The (1 0 0) face of intermetallic PtCuAl2 (space group P4/mmm) was studied in an ML model of the study of adsorption in HSE06+D4 (starting from r²SCAN's structures), where its adsorption energy of H by HSE06+D4 equals -0.5 eV.
Within ML-BEEF-vdW, on RPBE's structures, the (001) surface of Mo4SiB4 (space group P-4m2) is found to have an adsorption energy of S by BEEF-vdW of -1.4 eV.